monoclinic ErPO2S2 (C2)
functional: ML-r2SCAN meta-GGA
θD: 349 K

rhombohedral Sr3Co2Cu3Si4 (R-3m)
functional: ML-r2SCAN meta-GGA
θD: 380 K

tetragonal Sr2Al7Sn (P-4m2)
functional: ML-r2SCAN meta-GGA
θD: 332 K

InYSePb (P3m1)
functional: ML-r2SCAN+rVV10
θD: 184 K

monoclinic Y4PtSe2S (P2/m)
functional: ML-r2SCAN+rVV10
θD: 294 K

cubic Cs2RbSbCl6 (Fm-3m)
functional: ML-r2SCAN+rVV10
θD: 157 K

monoclinic Ba3Si8IrRh6Au2 (Pm)
functional: ML-r2SCAN meta-GGA
θD: 316 K

monoclinic CuInF5 (C2/c)
functional: ML-r2SCAN+U
θD: 361 K